Properties predicted by machine learning for possibly hypothetical materials (not calculations)

crystal  space group  system  method  result
GaAu$_3$Y (001) surface  Pnma  -  ML-RPBE  ΔE_CH$_3$* (RPBE) 0.8 eV
RhCu$_3$CoAl$_5$Ti (10$\bar{1}$2) surface  P6$_3$/mmc  -  ML-RPBE  ΔE_OH* (RPBE) -1.2 eV
CoZn$_5$Cu$_3$O$_9$ (40$\bar{1}$) surface  P$\bar{1}$  -  ML-BEEF-vdW, on RPBE's structures  ΔE$_{ads}$ of H* (DFT, BEEF-vdW) -0.8 eV
Ti$_2$BV (010) surface  Cmcm  -  an ML model of the study of adsorption in HSE06+D4 (starting from r²SCAN's structures)  ΔE$_{ads}$(NH$_3$) at the HSE06-D4 level -1.5 eV
LaNi2BiSb  P4/nmm  (101) surface  ML-DFT-r2SCAN  E$_{ads}$(F) from r2SCAN -2.2 eV
Hf11Zr2RhN6  Immm  (103) surface  ML-DFT-r2SCAN  *CO adsorption energy ΔE from r2SCAN -3.8 eV
AlScSi (110) surface  Cmcm  -  ML-RPBE  adsorption energy of atomic hydrogen at the GGA-RPBE level -0.2 eV
RhAl$_3$S$_6$ (010) surface  Fdd2  -  ML-DFT-r2SCAN  *CO adsorption energy ΔE from r2SCAN -1.3 eV
Sr$_2$Ge$_3$ (100) surface  Cmcm  -  ML-DFT-r2SCAN  E$_{ads}$(F) from r2SCAN -2.5 eV
Sc$_4$CdS$_7$ (10$\bar{1}$3) surface  P$\bar{3}$m1  -  an ML model of the study of adsorption in HSE06+D4 (starting from r²SCAN+D4's structures)  ΔE$_{ads}$(CO) at the HSE06-D4 level -0.6 eV
Ni$_2$Sc$_4$O (116) surface  I4/mmm  -  ML-DFT-r2SCAN  E$_{ads}$(F) from r2SCAN -3.2 eV
Pt7Au11Ga2  P-3m1  (20-21) surface  an ML model of the study of adsorption in HSE06+D4 (starting from r²SCAN's structures)  ΔE$_{ads}$(CO) at the HSE06-D4 level -1.9 eV
Pd$_2$Rh$_6$B$_8$Br (100) surface  C2/m  -  ML-RPBE  adsorption energy of atomic carbon at the GGA-RPBE level 3.5 eV
LiNaTe (110) surface  I4$_1$md  -  ML-RPBE  ΔE_CO* (RPBE) -0.2 eV
PdNbS (210) surface  P2$_1$3  -  ML-RPBE  adsorption energy of atomic hydrogen at the GGA-RPBE level -0.3 eV
Mo$_3$NbB$_4$ (211) surface  Amm2  -  an ML model of the study of adsorption in HSE06+D4 (starting from r²SCAN's structures)  ΔE_S* (HSE06+D4) -2.6 eV
Re$_3$Mn$_2$ (001) surface  I4/mmm  -  ML-DFT-r2SCAN  E$_{ads}$(O) from r2SCAN -1.3 eV
Ra3Mn2O8  R-3m  (0001) surface  an ML model of the study of adsorption in HSE06+D4 (starting from r²SCAN's structures)  ΔE$_{ads}$(OH) at the HSE06-D4 level 1.4 eV
Ga$_3$ZnSc$_2$ (001) surface  Fmmm  -  ML-RPBE  adsorption energy of atomic hydrogen at the GGA-RPBE level -0.2 eV
V$_3$N$_2$ (01$\bar{1}$2) surface  R$\bar{3}$c  -  ML-DFT-r2SCAN  E$_{ads}$(H) from r2SCAN -0.8 eV
VRh$_2$As (10$\bar{1}$) surface  P2$_1$  -  ML-DFT-r2SCAN  E$_{ads}$(H) from r2SCAN -0.6 eV
Mn$_{12}$SiSb$_3$ (114) surface  P4/mmm  -  ML-RPBE  ΔE_OH* (RPBE) -0.8 eV
FeMoTa$_2$ (110) surface  Fm$\bar{3}$m  -  ML-RPBE  adsorption energy of atomic hydrogen at the GGA-RPBE level -0.8 eV
Hg$_2$V$_6$Cr$_3$As$_{16}$ (0001) surface  R$\bar{3}$m  -  an ML model of the study of adsorption in HSE06+D4 (starting from r²SCAN's structures)  ΔE_F* (HSE06+D4) 0.5 eV
pyrochlore Zr$_2$Pr$_2$O$_7$ (210) surface  -  -  ML-DFT-r2SCAN  *H$_2$O adsorption energy ΔE from r2SCAN -1.5 eV
HgGeO3  Pnma  (1 2 1) face  ML-RPBE  ΔE_OH* (RPBE) 1.7 eV
CaHoFe2Sn  Immm  (121) surface  ML-RPBE  ΔE_CO* (RPBE) -1.9 eV
TlMnHfS3  Cmcm  (010) surface  ML-RPBE  ΔE_OH* (RPBE) 0.7 eV
Zn$_2$PtCu (100) surface  Pmn2$_1$  -  ML-RPBE  adsorption energy of atomic hydrogen at the GGA-RPBE level -0.1 eV
AlSc$_3$Si$_8$ (0001) surface  P6/mmm  -  ML-RPBE  adsorption energy of atomic hydrogen at the GGA-RPBE level -0.1 eV
GaZr$_3$O (110) surface  Cmcm  -  ML-RPBE  adsorption energy of atomic oxygen at the GGA-RPBE level -2.8 eV
Ti$_2$ScTlTe$_6$ (2$\bar{1}$$\bar{1}$1) surface  P$\bar{3}$1m  -  an ML model of the study of adsorption in HSE06 (starting from r²SCAN's structures)  energy of adsorption of CO from the Heyd–Scuseria–Ernzerhof (HSE06) functional -0.6 eV